Surrogate-model predictions

{"formula": "R-3c gallium oxide (01-12)/Pbcn bismuth vanadate (010)", "xc": "surrogate r2SCAN+rVV10", "work of separation (WoS) [J/m^2]": 1.74}
{"formula": "Pmmn TaNi3(010) on Fm-3m HgPo(100)", "xc": "surrogate r2SCAN+rVV10", "work of separation (WoS) [J/m^2]": 3.16}
{"formula": "P6/mmm NbAu2(11-20)/P-6m2 tungsten carbide (11-20)", "xc": "surrogate r2SCAN+rVV10", "work of separation (WoS) [J/m^2]": 4.36}
{"formula": "Im-3m Nb(100) on P63/mmc Pm(0001)", "xc": "surrogate r2SCAN+rVV10", "work of separation (WoS) [J/m^2]": 2.9}
{"formula": "Fd-3m LuRh2(110)/P21 HZO(001) [ferroelectric hafnia (100)]", "xc": "surrogate r2SCAN+rVV10", "remark": "this method failed a lab check: work of separation", "work of separation (WoS) [J/m^2]": 2.42}
{"formula": "Fddd titanium digermanide (010)/R-3m diyttrium carbide (0001)", "xc": "surrogate r2SCAN+rVV10", "work of separation (WoS) [J/m^2]": 2.39}
{"formula": "I41/amd tin(110)/P21/c Ag2SiS3(10-1)", "xc": "surrogate r2SCAN+rVV10", "remark": "this method failed a lab check: work of separation", "work of separation (WoS) [J/m^2]": 0.54}
{"formula": "I4/mmm terbium oxytelluride (103)/Pnma antimony selenide (101)", "xc": "surrogate r2SCAN+rVV10", "work of separation (WoS) [J/m^2]": 0.52}
{"formula": "I4/mcm Nb5Ge3(110)/R-3m boron(01-12)", "xc": "surrogate r2SCAN+rVV10", "remark": "this method failed a lab check: work of separation", "work of separation (WoS) [J/m^2]": 4.16}
{"formula": "P6/mmm LaZn5(11-21)/Fm-3m ThGe(100)", "xc": "surrogate r2SCAN+rVV10", "work of separation (WoS) [J/m^2]": 1.85}
{"formula": "Fd-3m LaRh2(111) on I4/mcm V5Si3(101)", "xc": "surrogate r2SCAN+rVV10", "work of separation (WoS) [J/m^2]": 3.51}
{"formula": "P6/mmm SrAg5(0001)/R32 nickel subsulfide (10-11)", "xc": "surrogate r2SCAN+rVV10", "work of separation (WoS) [J/m^2]": 1.62}
{"formula": "Pmmn copper monotelluride (001)/Pm-3m NdCd(100)", "xc": "surrogate r2SCAN+rVV10", "work of separation (WoS) [J/m^2]": 1.86}
{"formula": "R-3m Ba3P2O8(0001)/R-3 calcium stannate (0001)", "xc": "surrogate r2SCAN+rVV10", "work of separation (WoS) [J/m^2]": 1.58}
{"formula": "Im-3m W(110) on R3m CsGeI3(11-20)", "xc": "surrogate r2SCAN+rVV10", "remark": "this method failed a lab check: work of separation", "work of separation (WoS) [J/m^2]": 1.37}
{"formula": "P4/mmm FeNi(001) on C2/m Nb2Se(001)", "xc": "surrogate r2SCAN+rVV10", "work of separation (WoS) [J/m^2]": 2.25}